According to ML-r2SCAN with HSE06 band edges, Ce on Ta's site in AlTaO4 (space group P2/c) (remark: further charges may be stable) has a donor level (+/0) above Ev of 0.8 eV.
At the ML-r2SCAN+rVV10 level, amorphous Sn–Te–Se (16 at.% Sn, 70 at.% Te and 14 at.% Se) (remark: a learned potential made the glass) shows a density of 5.8 g/cc.